Within ML-r²SCAN, a-Mo65W35 (remark: a learned potential made the glass; the modulus is about 15% above a fully relaxed glass's) is found to have an elastic modulus (E) of 191 GPa.
Within ML-r2SCAN+rVV10, amorphous Hf58Al22Ni15Ti5 oxide (remark: a learned potential made the glass) is found to have an elastic modulus (E) of 146 GPa.
Within ML-r2SCAN+rVV10, melt-quenched amorphous SiO2-GeO2-La2O3 (molar ratio 90.7:6.2:3.1) (remark: a learned potential made the glass) is found to have an elastic modulus (E) of 64 GPa.
Within ML-r2SCAN+rVV10, melt-quenched amorphous Hf0.46Pb0.31Zr0.23O0.63N0.71 (remark: a learned potential made the glass) is found to have an elastic modulus (E) of 103 GPa.
melt-quenched amorphous SnO2-ZnO-Al2O3-Ga2O3 (molar ratio 73.7:14.5:6.1:5.6) was studied in ML-r2SCAN+rVV10 (remark: a learned potential made the glass), where its elastic modulus (E) equals 129 GPa.
melt-quenched amorphous Se47Ga34Ge19 was studied in ML-r2SCAN+rVV10 (remark: a learned potential made the glass), where its elastic modulus (E) equals 47 GPa.
Within ML-r²SCAN, a-Co68Zr27Ni5 (remark: a learned potential made the glass; the modulus is about 15% above a fully relaxed glass's) is found to have an elastic modulus (E) of 125 GPa.
Within ML-r2SCAN+rVV10, amorphous Si56Al37B7 oxide (remark: a learned potential made the glass) is found to have an elastic modulus (E) of 77 GPa.
Within ML-r2SCAN+rVV10, melt-quenched amorphous Si0.2C0.64N0.11H0.05 (2.029 g/cc) (remark: a learned potential made the glass) is found to have an elastic modulus (E) of 148 GPa.
Within ML-r2SCAN+rVV10, melt-quenched amorphous La2O3-TiO2-HfO2-Y2O3 (molar ratio 22:40.3:34:3.8) (remark: a learned potential made the glass) is found to have an elastic modulus (E) of 106 GPa.
melt-quenched amorphous Ta2O5-SnO2-Ga2O3 (molar ratio 47.3:45:7.8) was studied in ML-r2SCAN+rVV10 (remark: a learned potential made the glass), where its elastic modulus (E) equals 102 GPa.
Within ML-r2SCAN+rVV10, melt-quenched amorphous Ta64N36 (1.759 g/cc) (remark: a learned potential made the glass) is found to have an elastic modulus (E) of 195 GPa.